# Properties predicted by machine learning for known or invented materials

formula, space group, theory, elastic tensor component C12 [GPa]
Zr3CoNiPtZn3, P-6, ML-r2SCAN, 100
CaYCo5P2, Pnma, ML-r2SCAN, 75
BaAcScZrO6, P1, ML-r2SCAN, 104
Co3Ni4Rh2, C2/m, ML-r2SCAN, 177